Surrogate-model predictions for possibly hypothetical materials

When LaNiIn₃O₇ in C2, no. 5 (300 K) is calculated with ML-r2SCAN+U, the lattice thermal conductivity κ_pure of isotopically pure material is 4.0 W/mK.